Estimates, from a fitted model

Columns: ML-estimated Debye characteristic temperature [K]; ML-estimated volume per atom [Å³]; ML-estimated incompressibility [gigapascals]
BMoW = 500 12.13 340
FeInF3 [Cmmm] = 291 14.44 67
TaScNbN3 = 618 10.70 300
Al$_2$Cd$_3$Ge$_3$O$_{12}$ = 496 10.91 160
S$_{0.05}$Te$_{0.95}$As = 200 26.8 41
Cr$_5$Au$_3$ = 284 15.18 140
TbFeC2 = 471 12.39 170
TbAsSn [P6$_3$mc, No. 186] = 247 24.3 67